compound	symmetry	case	theory	remark	result
ordered In0.875Al0.125As	F-43m, no. 216	P in an interstitial position (P_i)	an ML model of the study of a defect (r2SCAN+rVV10, against HSE06's band edges)	further charges may be stable	defect formation enthalpy at mid-gap E_F under the growth conditions most favourable to the defect 2.64 eV
rock-salt MgO	-	Be in an interstitial position (Be_i)	an ML model of the study of a defect (r2SCAN, against HSE06's band edges)	further charges may be stable	defect formation enthalpy at mid-gap E_F under the growth conditions most favourable to the defect 2.45 eV
ordered Ba0.5Sr0.5AgTeF	P4mm, no. 99	H in an interstitial position (H_i), growth conditions giving the lowest defect formation energy	ML-r2SCAN with HSE06 band edges	further charges may be stable	formation energy for E_F in the middle of the band gap 2.09 eV
BaS2	C2/c, no. 15	P incorporated on the S sublattice (P_S), growth conditions giving the lowest defect formation energy	ML-r2SCAN+rVV10 with HSE06 band edges	further charges may be stable	formation energy for E_F in the middle of the band gap 3.24 eV
IrF3	R-3c, no. 167	S incorporated on the F sublattice (S_F), growth conditions giving the lowest defect formation energy	ML-r2SCAN with HSE06 band edges	further charges may be stable	formation energy for E_F in the middle of the band gap 1.14 eV
ScAl3C3	P6_3/mmc, no. 194	Zr incorporated on the Sc sublattice (Zr_Sc), growth conditions giving the lowest defect formation energy	ML-r2SCAN with HSE06 band edges	further charges may be stable	formation energy for E_F in the middle of the band gap -0.25 eV
RbBiMgTe3	P2_1/m, no. 11	Te vacancy (V_Te), growth conditions giving the lowest defect formation energy	ML-r2SCAN+rVV10 with HSE06 band edges	further charges may be stable	formation energy for E_F in the middle of the band gap 1.34 eV
PbHfS3	Pnma, no. 62	Nb incorporated on the Hf sublattice (Nb_Hf)	an ML model of the study of a defect (r2SCAN, against HSE06's band edges)	further charges may be stable	defect formation enthalpy at mid-gap E_F under the growth conditions most favourable to the defect 0.73 eV
C9H9N3O5	P-1, no. 2	P incorporated on the O sublattice (P_O)	an ML model of the study of a defect (r2SCAN, against HSE06's band edges)	further charges may be stable	defect formation enthalpy at mid-gap E_F under the growth conditions most favourable to the defect 4.53 eV
Na3Ca2NbO6	Fddd, no. 70	antisite Na on the Ca sublattice (Na_Ca), growth conditions giving the lowest defect formation energy	ML-r2SCAN with HSE06 band edges	further charges may be stable	formation energy for E_F in the middle of the band gap -0.42 eV
SrMg4O5	C2/m	interstitial Mg, in the growth that favours it most	ML-r2SCAN with HSE06 band edges	further charges may be stable	formation energy for E_F in the middle of the band gap 2.20 eV
MgBeS2	I-42d	Br on S's site, in the growth that favours it most	ML-r2SCAN with HSE06 band edges	further charges may be stable	formation energy for E_F in the middle of the band gap 0.28 eV
Cd2SO4	I4/mmm, no. 139	S vacancy (V_S), growth conditions giving the lowest defect formation energy	ML-r2SCAN with HSE06 band edges	further charges may be stable	formation energy for E_F in the middle of the band gap 1.79 eV
GaTe	C2/m, no. 12	F incorporated on the Te sublattice (F_Te), growth conditions giving the lowest defect formation energy	ML-r2SCAN+rVV10 with HSE06 band edges	further charges may be stable	formation energy for E_F in the middle of the band gap 1.56 eV
ordered Zn0.5Cd0.5SiN2	I-4, no. 82	Pt incorporated on the Cd sublattice (Pt_Cd), growth conditions giving the lowest defect formation energy	ML-r2SCAN with HSE06 band edges	further charges may be stable	formation energy for E_F in the middle of the band gap 4.27 eV
Ba2CaBi2	Cmc2_1, no. 36	Si incorporated on the Bi sublattice (Si_Bi), growth conditions giving the lowest defect formation energy	ML-r2SCAN+rVV10 with HSE06 band edges	further charges may be stable	formation energy for E_F in the middle of the band gap 1.26 eV
Li2Se2	P-1, no. 2	Cu in an interstitial position (Cu_i)	an ML model of the study of a defect (r2SCAN, against HSE06's band edges)	further charges may be stable	defect formation enthalpy at mid-gap E_F under the growth conditions most favourable to the defect 0.93 eV
ordered Hg0.25Zn0.75Te	Pmn2_1, no. 31	N incorporated on the Te sublattice (N_Te), growth conditions giving the lowest defect formation energy	ML-r2SCAN+rVV10 with HSE06 band edges	further charges may be stable	formation energy for E_F in the middle of the band gap 2.68 eV
BiSbS3	C2/m, no. 12	P incorporated on the S sublattice (P_S), growth conditions giving the lowest defect formation energy	ML-r2SCAN+rVV10 with HSE06 band edges	further charges may be stable	formation energy for E_F in the middle of the band gap 0.96 eV
Sb2OS2	P-1, no. 2	F incorporated on the S sublattice (F_S), growth conditions giving the lowest defect formation energy	ML-r2SCAN+rVV10 with HSE06 band edges	further charges may be stable	formation energy for E_F in the middle of the band gap 0.09 eV
cubic CsK2Sb	-	Pd incorporated on the Sb sublattice (Pd_Sb), growth conditions giving the lowest defect formation energy	ML-r2SCAN+rVV10 with HSE06 band edges	further charges may be stable	formation energy for E_F in the middle of the band gap 1.42 eV
monoclinic Ba2BiSbO6	-	Ge incorporated on the Sb sublattice (Ge_Sb), growth conditions giving the lowest defect formation energy	ML-r2SCAN with HSE06 band edges	further charges may be stable	formation energy for E_F in the middle of the band gap 0.87 eV
CdZn3S4	P-43m	Al on Zn's site	an ML model of the study of a defect (r2SCAN+rVV10, against HSE06's band edges)	further charges may be stable	defect formation enthalpy at mid-gap E_F under the growth conditions most favourable to the defect -0.41 eV
Cu3POSe3	Cm, no. 8	Sb incorporated on the O sublattice (Sb_O), growth conditions giving the lowest defect formation energy	ML-r2SCAN with HSE06 band edges	further charges may be stable	formation energy for E_F in the middle of the band gap 1.94 eV